ML estimates for known or invented materials (not first-principles results):

crystal; symmetry; case; theory; ionization potential [eV]
strontium manganite; R3̄m, #166; (101̄1) face, from the bulk band edges; ML-HSE06; 5.61
MgRuNbO₆; P4₂nm, #102; (110) face, from the bulk band edges; ML-r2SCAN; 6.99
K4BrCl3F4; Cc; (001) surface, from the bulk band edges; ML-HSE06; 6.59
GeHKN₂; P2₁2₁2₁, #19; (001) face, from the bulk band edges; ML-r²SCAN+rVV10; 3.84